Neural-network predictions for materials that may not exist.

When amorphous Bi55Sn45 oxide is calculated with ML-r2SCAN meta-GGA (remark: a learned potential made the glass), the static relative permittivity is 20.9.

When amorphous Si18Se73S9 is calculated with ML-r2SCAN meta-GGA (remark: a learned potential made the glass), the static relative permittivity is 6.40.

When In₂₄.₃Hf₁₃.₁O₆₂.₆ glass is calculated with ML-r2SCAN meta-GGA (remark: a learned potential made the glass), the static relative permittivity is 17.5.

We ran ML-r2SCAN meta-GGA on Hf₁₆.₃Zr₈.₇Ti₈.₃O₆₆.₇ glass (remark: a learned potential made the glass) and found that its static relative permittivity is 22.4.